Predictions of a model fitted to DFT for known or invented materials (not calculations):

Formula	Symmetry	Method	Estimated band gap Eg [eV]
LiYTe2	P2/m	ML-HSE06	1.44
Nb2Na3Sb3Se8	C2/c	ML-HSE06	0.93
La8MnFe3Cu4N4	Pm	ML-HSE06	0.00
AcLa2Cs3S6	C2/m	ML-HSE06	3.41
Na2Li(NH2)3	P42/m	ML-HSE06	3.89
Be3Cd2Rb2F12	Pmc2_1	ML-HSE06	7.00
IrMgRa2O6	C2/m	ML-HSE06	1.74
NiAlP4	Pc	ML-HSE06	0.03
NbSnBaN3	P2_1/c	ML-HSE06	1.92
CsSO3Cl	P2_1/c	ML-HSE06	6.38
BeZnGeSiN4	Pc	ML-HSE06	5.08
LiCuSb2W4O16	P2/c	ML-DD-r2SCANH	2.21
InBa3P	C2/m	ML-HSE06	0.00
CaPd3O7	R-3	ML-HSE06	2.81
Cr2Hg2S3I4	P2_1/c	ML-HSE06	1.82
Si12H17NOZn	P-1	ML-HSE06	3.35
Se15H14O6	P2/m	ML-HSE06	2.37
LuW7S16	R3m	ML-HSE06+D3	0.00
ZnYON	Pmm2	ML-evGW0	2.84
Ni3Cu4NbCa2Ge2O14	I4/m	ML-HSE06	0.90
Na3Ca2Mn4Si6N15	P-62m	ML-HSE06	0.14
Ra2Ac3V3TeO17	Pnma	ML-DD-RSH-CAM with spin-orbit coupling	6.40
SnPb3Na8Cl16	C2/m	ML-DD-r2SCANH with spin-orbit coupling	4.71
InAs2Se6	C2/c	ML-HSE06	0.00
SnMnV2O8	C2/m	ML-HSE06	2.87
K2V2CrCoBr6Cl6	P21/c	ML-HSE06	2.54
ZnSbP	I2_12_12_1	ML-HSE06+D3	0.57
C11Cs8N2OPbS	P-1	ML-HSE06	2.72
NiCuYS4	P4_122	ML-HSE06	0.59
MoNa2Te4O12	C2/c	ML-HSE06	3.83
Ti16PdHg15O48	I4mm	ML-HSE06	2.07
AlPb2HgCu3SiTe8	P2	ML-HSE06	1.08